Q: What does ML-r2SCAN with HSE06 band edges give for P on Se's site in CsGe2SbPdSe6 (space group C2/m) (in the growth that favours it most) (remark: further charges may be stable)?
A: The formation energy (charge -1, Fermi level at VBM) is 2.0 eV.

Q: What does ML-r2SCAN with HSE06 band edges give for Si on Ga's site in CaLaGa3S7 (space group P21) (in the growth that favours it most) (remark: further charges may be stable)?
A: The formation energy (charge -1, Fermi level at VBM) is 4.0 eV.

Q: What does ML-r2SCAN with HSE06 band edges give for a Hᵢ center in Nb₂CaO₄ (space group Pbcm) (in the growth that favours it most) (remark: further charges may be stable)?
A: The formation energy (charge -1, Fermi level at VBM) is 3.1 eV.

Task: estimate the ML-r2SCAN with HSE06 band edges result for a V(S) center in ScCu₂YS₄ (space group P2/m) (in the growth that favours it most) (remark: further charges may be stable).
Answer: formation energy (charge -1, Fermi level at VBM) 5.0 eV

Task: estimate the ML-r2SCAN+rVV10 with HSE06 band edges result for substitutional vanadium on the Mo site in molybdenum sulfide selenide (space group P-3m1) (in the growth that favours it most) (remark: further charges may be stable).
Answer: formation energy (charge -1, Fermi level at VBM) 0.5 eV

Q: What does ML-r2SCAN with HSE06 band edges give for an Oᵢ center in ordered Al₁.₅Ga₀.₅O₃ (space group R-3) (in the growth that favours it most) (remark: further charges may be stable)?
A: The formation energy (charge -1, Fermi level at VBM) is 8.8 eV.

Task: estimate the ML-r2SCAN+rVV10 with HSE06 band edges result for O on As's site in CdGeAs2 (space group I-42d) (in the growth that favours it most) (remark: further charges may be stable).
Answer: formation energy (charge -1, Fermi level at VBM) 2.1 eV

Task: estimate the ML-r2SCAN+rVV10 with HSE06 band edges result for a Ru(Mg) center in ordered Mg₀.₂₅Cd₀.₂₅Zn₀.₅Se (space group I-42m) (in the growth that favours it most) (remark: further charges may be stable).
Answer: formation energy (charge -1, Fermi level at VBM) 3.6 eV

Q: What does ML-r2SCAN with HSE06 band edges give for a V(N) center in Mg₂Sr₃Si₂N₆ (space group C2/c) (in the growth that favours it most) (remark: further charges may be stable)?
A: The formation energy (charge -1, Fermi level at VBM) is 5.3 eV.

Task: estimate the ML-r2SCAN with HSE06 band edges result for a C(O) center in Sn₃Ba₂O₈ (space group C2/m) (in the growth that favours it most) (remark: further charges may be stable).
Answer: formation energy (charge -1, Fermi level at VBM) 8.6 eV

Q: What does ML-r2SCAN with HSE06 band edges give for a Fe(Pb) center in W₂Pb₃O₉ (space group R-3c) (in the growth that favours it most) (remark: further charges may be stable)?
A: The formation energy (charge -1, Fermi level at VBM) is 4.6 eV.

Q: What does ML-r2SCAN with HSE06 band edges give for an O(P) center in BaGe₂P₂ (space group P4₂mc) (in the growth that favours it most) (remark: further charges may be stable)?
A: The formation energy (charge -1, Fermi level at VBM) is 3.0 eV.